Surrogate-model predictions

| Crystal | Method | Remark | Work of separation (WoS) [J m⁻²] |
|---|---|---|---|
| Fm-3m LiI(100) on Pnnm OsSb2(101) | ML-predicted r2SCAN+rVV10 | - | 0.4 |
| Pm-3m NdCd(110) on Pm-3m Ti3InN(100) | ML-predicted r2SCAN+rVV10 | - | 2.3 |
| tetragonal MgSiAs2(110)/monoclinic PaOBr3(10-1) interface | ML-predicted r2SCAN+rVV10 | - | 0.4 |
| cubic Pd(111)/tetragonal Gd2BiO2(101) interface | ML-predicted r2SCAN+rVV10 | - | 2.3 |
| hexagonal AlB2(10-11)/cubic ScAl3(100) interface | ML-predicted r2SCAN+rVV10 | - | 2.3 |
| orthorhombic Ca3Ti2O7(100)/tetragonal BaO2(001) interface | ML-predicted r2SCAN+rVV10 | - | 1.3 |
| Im-3 IrP3(100) on Pnma CaZrO3(010) | ML-predicted r2SCAN+rVV10 | - | 1.2 |
| Im-3m W(100) on P-3m1 HfSe2(0001) | ML-predicted r2SCAN+rVV10 | this method failed a lab check: work of separation | 1.8 |